Estimates, from a fitted model

# ML-estimated band gap [eV]
Cs10Hg4Si4Se17 is 2.3
CaF0.2Cl1.8 is 7.4
Ce0.2Eu0.8ErCuS3 [Pnma, no. 62] is 1.8
AlAs0.9Sb0.1 is 1.9
NaZrCuS3 [Cmcm, no. 63] is 1.5
K2ZnSn3Se8 is 2.0
Sc2SO6 is 6.0
CaO0.12B5.88 [Pm-3m, no. 221] is 1.3
Ca3W0.95Ir0.05O6 is 3.0
NaYSe2 is 3.2
CsPbI1.1Br1.9 is 2.2
Ba3Dy2As4S16 is 2.5
Pb0.18Sr0.82Se is 2.2
HgB2O4 is 4.1
Cs2NiSe2O6 is 3.9
HoHS2 [Pmn21, no. 31] is 3.1
Cs0.9Rb0.1SbS2O8 is 4.6
TlEuSiS4 is 1.8
Na6MgTe5Hg5Se4 is 1.3
K0.5NdTl0.5S2 [R-3m, no. 166] is 2.5
RbNaO is 3.1
InSbSeSn is 0.27
Sr3Se2O is 3.6
Al2NiS4 is 1.5
Cs2LiGa0.14Fe0.86F6 is 4.1
ZnInAgSe3 is 1.6
MnSeBr is 2.3
Cu1.85Li0.2Mn0.98Sn0.99Se4 is 1.2
huntite-type PrGa3B4O12 is 5.9
Pb0.4Ca0.3Sr0.3S0.05Mo0.95O4 [I41/a, no. 88] is 3.6
MnGe2Se4 is 1.4
Cu0.9Ba0.1Dy2NiO5 is 2.0